All values below are estimates from a machine-learned model of what the named method would give, not calculations or measurements. Some random noise has been added.

The entry for the Pt(001)-on-TiSi₂(001) (C54 structure) interface carrying 4.3 zirconium atoms per square nanometre (remark: not checked against measurements) records the surrogate r²SCAN separation energy per unit area (after relaxation, impurity kept on the side that minimizes the energy) as 3.3 J m-2.
For a system consisting of a film of Co(0001) on TiC(110) (rock salt type) with sulfur at a coverage of 2/3 ML at the interface (remark: this method has passed no lab check, and failed one on pairs that react), the surrogate r2SCAN+rVV10 work of separation is 1.8 J m-2.
We report the surrogate r²SCAN relaxed work of separation (impurity left on the energetically preferred surface) for TaN(001) (rock salt structure) coated with TiN(001), with chlorine at 9.1 atoms per nm² at the boundary (remark: not checked against measurements) as 0.7 J m-2.
With surrogate r2SCAN+rVV10, the relaxed separation work (lower of the values for leaving the impurity on the film or on the substrate) for NiAl(110) on MoSi₂(001) (molybdenum disilicide type) with an amount of fluorine equivalent to 1/3 ML between them (remark: this method has passed no lab check, and failed one on pairs that react) is 1.28 J m-2.
Surrogate r²SCAN predicts the relaxed film-substrate work of separation for the Sb(0001)/Al₂O₃(0001) (corundum structure) interface after the addition of chlorine at 0.56 monolayer coverage (remark: not checked against measurements) to be 0.44 J m-2.
Going by surrogate r2SCAN+rVV10, the relaxed work of separation (cost per unit area of detaching the film, with the impurity on the more favourable face) for Pd(111) on Ti-terminated TiB₂(0001) (aluminium diboride type) with 5.4 atoms of titanium per square nanometre trapped beneath the film (remark: this method has passed no lab check, and failed one on pairs that react) should be about 3.9 J m-2.
For V(110)/LaInO₃(100) (orthorhombic perovskite type) with nitrogen at 4.3 atoms per nm² between film and substrate (remark: not checked against measurements), the film-substrate work of separation (including relaxation, with the impurity remaining on the surface where it is more stable) expected from surrogate r²SCAN is 2.8 J m-2.
We report the surrogate r²SCAN work of separation (relaxed, with the impurity staying on whichever surface gives the lower energy) for the Ru(0001)/Al₂SiO₅(001) (andalusite type) boundary decorated with boron at a coverage of 0.75 ML (remark: not checked against measurements) as 0.91 J m-2.
With exchange and correlation described by surrogate r2SCAN+rVV10, the relaxed work of adhesion for Nb(110) on TiAl-terminated Ti₃AlN(111) (antiperovskite type) with 0.54 ML of manganese trapped beneath the film (remark: this method has passed no lab check, and failed one on pairs that react) is 4.51 J m-2.
We report the surrogate r2SCAN+rVV10 work of separation (relaxed separated slabs minus the joined interface, per unit area, with the impurity on its preferred side) for ZrO2-terminated BaZrO₃(001) (cubic perovskite type) covered first with 2/3 ML of chlorine and then with Os(0001) (remark: this method failed a lab check: a work of adhesion's change between two substrates) as 0.89 J m-2.
If surrogate r2SCAN+rVV10 is used for a film of Ni(001) on TaN(001) (rock salt structure) with phosphorus impurities at 1.0e15 cm⁻² at the interface (remark: this method has passed no lab check, and failed one on pairs that react), the resulting work of separation after relaxation is 1.90 J m-2.
Question: For Nb(110) in contact with Ti-terminated Ti₅Si₃(0001) (Mn5Si3 type) across an interface containing oxygen at a dose of 8.4e14 cm^-2 (remark: not checked against measurements), what is the relaxed separation energy per unit area in surrogate r²SCAN? Answer: about 2.08 J m-2.
